Read every value below as a machine-learned estimate of what the stated method would give, not as a calculation or measurement. Some random noise has been added.

The surrogate HSE06 result for the stepwise interstitial binding energy of a single B interstitial trapped by a monovacancy with three S substituted in its first shell in silicon (remark: all defects neutral) is about 1.7 eV.
If surrogate HSE06 is used for a single F atom replacing Ge directly beside a single H interstitial in SiGe (F-43m), the resulting complex binding energy (sum of the two neutral formation energies minus that of the neutral pair) is about 2.6 eV.
Surrogate HSE06 pairing energy (isolated neutral defects minus neutral pair, positive if bound) for Cu on a host lattice site directly beside the Ru_Ge substitutional defect in Ge: 0.5 eV.
In the case of a single B atom replacing Si in the interfacial region of Ni3Sn4 (relaxed from COD 2106093)/Si(001) (remark: an idealized interface), the interfacial dopant segregation energy from surrogate r2SCAN is -0.4 eV.
Surrogate HSE06 | the nearest-neighbour pair of interstitial Al and H on the O sublattice in α-Al2O3 | neutral-pair binding energy | 1.57 eV
Entry for β-Ga2O3 containing a single Sb atom replacing O and the Pd_Ga substitutional defect as nearest neighbours: surrogate HSE06 neutral binding energy (referenced to the two isolated neutral defects, positive if pairing is favoured) = about 0.94 eV.
Question: For a single Mn interstitial at the interface of Er on Si(111) (remark: an idealized interface), what is the segregation energy (energy change on moving the dopant from inside the semiconductor to its most stable interface site) in surrogate r2SCAN? Answer: -1.0 eV.
For Mg occupying one Si site located at the Si3Ge(001)/amorphous Sc2O3 boundary (remark: an idealized interface; a learned potential made the glass), we find the surrogate r2SCAN segregation energy (negative when the best interface site is more stable than a site inside the semiconductor) to be -1.5 eV.
Within surrogate HSE06, the pair binding energy (neutral charge states, negative if unbound) for the first-neighbour pair formed by an interstitial Pt atom and a single W interstitial in Si comes to about 0.9 eV.
In the case of Zn on the Ge sublattice located at the Ge(111)/Zr2Si (relaxed from COD 2310931) boundary (remark: an idealized interface), the segregation energy (energy change on moving the dopant from inside the semiconductor to its most stable interface site) from surrogate r2SCAN is -1.24 eV.
Property: dopant segregation energy; system: the Rh2Si (Co2Si type)/Si(110) interface with the B_Si substitutional defect (remark: an idealized interface); surrogate r2SCAN value: -0.2 eV.
System: Sn(100) on litharge-type SnO(001) with F at an areal density of 7.0 nm^-2 between them (remark: this method failed a lab check: a work of adhesion's change between two substrates); functional: surrogate r2SCAN+rVV10; interfacial work of separation: about 0.5 J/m².
The surrogate HSE06 data give the neutral-pair binding energy (positive when the pair is more stable than its separate neutral parts) for Pt at an interstitial site with a single B interstitial as its nearest neighbour in silicon as 1.45 eV.
With surrogate r2SCAN, the segregation energy for an interstitial Cl atom located at the SiGe(110)/NbSi2 boundary (remark: an idealized interface) is about -3.57 eV.
In the case of the Ag(111)/rutile-type OsO2(101) interface with a sheet density of 1.1e15 O atoms per cm² (remark: not checked against measurements), the relaxed film-substrate work of separation from surrogate r2SCAN is about 1.3 J/m2.
